To the reader: each result here is what a machine-learned model estimates the named functional would give, not a calculation or measurement. Some random noise has been added.

Estimated segregation energy per atom (most stable interface position minus a position inside the semiconductor) for interstitial Pd at the W₅Si₃/Si(111) interface (remark: an idealized interface) (ML-estimated r²SCAN): -1.8 eV.
For the interfacial segregation energy of the Zr_i defect at the plane of contact between IrO₂ and Si(111) (remark: an idealized interface), ML-estimated r²SCAN yields -1.7 eV.
The predicted segregation energy (negative when the best interface site is more stable than a site inside the semiconductor) for a substitutional Sn atom at the Si(110) face beneath a layer of PtGe₂ (remark: an idealized interface), using ML-estimated r²SCAN, is about -0.9 eV.
With ML-estimated r²SCAN, the segregation energy per dopant atom for the Y₅Si₃ (Mn5Si3 type)/Ge(001) heterointerface hosting Bi on a host lattice site (remark: an idealized interface) is -1.5 eV.
This section concerns Se on a host lattice site at the junction of ScRu (relaxed from COD 1523180) and Si(111) (remark: an idealized interface), whose bulk-to-interface transfer energy (dopant energy at the best interface site minus that in the semiconductor) in ML-estimated r²SCAN is about -2.0 eV.
For the segregation energy (dopant energy at the best interface site minus that inside the semiconductor) of an interface between a-In₀.₈Nb₀.₂O₁.₇ and Si(001) containing one Hf atom in an interstitial position (remark: an idealized interface; a learned potential made the glass), ML-estimated r²SCAN yields -5.9 eV.
Within the ML-estimated r²SCAN approximation, the segregation energy (energy change on moving the dopant from inside the semiconductor to its most stable interface site) for YRh₂ (relaxed from COD 1537870) on Si(001) with an interstitial O atom at the interface (remark: an idealized interface) takes the value -0.4 eV.
Note on Gd₃Si₅ on Ge(111) with the In_Ge substitutional defect at the interface (remark: an idealized interface): bulk-to-interface transfer energy (dopant energy at the best interface site minus that in the semiconductor) with ML-estimated r²SCAN is -0.6 eV.
Within the ML-estimated r²SCAN approximation, the interfacial dopant segregation energy for C occupying one Si site located at the Si(110)/TiB boundary (remark: an idealized interface) takes the value -0.88 eV.
The table lists the ML-estimated r²SCAN interface segregation energy (referenced to the dopant inside the semiconductor, negative if the best interface site attracts it) for the F interstitial at the interface that SiGe(001) forms with Tm (remark: an idealized interface) as about -3.3 eV.
The segregation energy for one Pt atom in an interstitial position placed at the NbPt₂-on-Si(111) interface (remark: an idealized interface), according to ML-estimated r²SCAN, is -2.2 eV.
The ML-estimated r²SCAN prediction for the best-site segregation energy (interface minus semiconductor interior) of an extra Fe atom between lattice sites sitting between the a-Sc₀.₆La₀.₄O₁.₅ film and the Si(001) surface (remark: an idealized interface; a learned potential made the glass) is about -0.2 eV.
The ML-estimated r²SCAN prediction for the bulk-to-interface transfer energy (dopant energy at the best interface site minus that in the semiconductor) of the S interstitial placed at the ZrGe-on-SiGe(110) interface (remark: an idealized interface) is -3.0 eV.
Based on ML-estimated r²SCAN, the segregation energy per atom (most stable interface position minus a position inside the semiconductor) for the NbH₂ (relaxed from COD 9009022)/Si(110) interface with a single Zn interstitial (remark: an idealized interface) is estimated at about -2.1 eV.
Evaluating the best-site segregation energy (interface minus semiconductor interior) for a single Cu interstitial at an interface site in the TiAl/SiGe(001) stack (remark: an idealized interface) with ML-estimated r²SCAN gives about -2.61 eV.
With ML-estimated r²SCAN, the segregation energy (best interface site versus semiconductor bulk, negative values favour pile-up) for a substitutional Ge atom at the interface of Si(110) with an overlayer of Ni₃B (remark: an idealized interface) is 0.0 eV.
